Machine-learning estimates, not calculations

compound  functional  remark  result
Ag (001) on top of PtSi (210) (MnP type)  estimated r2SCAN+rVV10  this method has passed no lab check, and failed one on pairs that react  reversible work per unit area to separate the interface into two free surfaces 1.98 J/m2
TaMoN (001) [P4/nmm] on top of TlInTe2 (211) [I4/mcm]  estimated r2SCAN+rVV10  this method failed a lab check: work of separation  work per unit area to separate the interface into two free surfaces 0.88 J/m2